Machine-learning estimates, not calculations

crystal & case & theory & remark & +1/0 ionization level above the VBM [eV] \\
\hline
monoclinic HfO2 & Ag on Hf's site next to Cd on Hf's site & estimated HSE06 & shallow levels aren't counted & 0.43 \\